Estimates, from a fitted model

Columns: ML-estimated heat conductivity [W/(m K)]; ML-estimated highest Raman-active frequency [cm⁻¹]; ML-estimated volume modulus [GPa]; ML-estimated volume per atom [Å³]; ML-estimated formation enthalpy [eV atom⁻¹]
Ni0.25Co0.75C0.982, 11.6, 971, 240, 8.61, 0.13
BeNiO2, 20.6, 780, 190, 8.24, -2.11
Bi3Pt, 8.9, 138, 72, 27.5, -0.19
TiVP, 19.9, 455, 170, 13.65, -1.06
CaAlCrS4, 1.47, 461, 58, 20.4, -1.47
Co3Fe2Si3O12, 4.64, 956, 160, 10.07, -2.23
Nb2NiSe6, 3.92, 307, 49, 20.8, -0.75
C0.92Si0.08, 511, 1336, 370, 6.51, 0.04